| compound | space group | theory | result |
|---|---|---|---|
| SrCr4As2 | P42/mnm | ML-r²SCAN | optical absorption per unit volume of a small spherical particle in water between 400 and 700 nm 12.6 μm²/μm³ |
| LiCuF6 | R-3 | ML-r²SCAN | widest phononic band gap 71 cm-1 |